Machine-learning estimates, not calculations

According to surrogate HSE06, B on Si's site next to Ge on Si's site in 3C-SiC (F-43m) has a binding energy Eb for (B_Si–Ge_Si)′ from B_Si′ + Ge_Si^{×} (> 0 is attractive) of 0 eV.

At the ML-estimated HSE06 level, the Li-F pair (Li_i–F_i) in baddeleyite-type hafnium dioxide shows a binding energy Eb for (F_i–Li_i)^{×} from F_i′ + Li_i^{•} (> 0 is attractive) of 0.67 eV.

According to estimated HSE06, the Na-vacancy pair (Na_i–Vac_O) in α-aluminium oxide (remark: shallow levels aren't counted) has an E_CBM - E(-1/-3) of 0.09 eV.